Machine-learning estimates, not calculations

Task: estimate the ML-estimated r2SCAN+rVV10 result for a cubic LaPd₃(100)/rhombohedral Ba₂NF(0001) junction (remark: this method failed a lab check: work of separation).
Answer: ideal work of separation (W_sep) 1.1 J m⁻²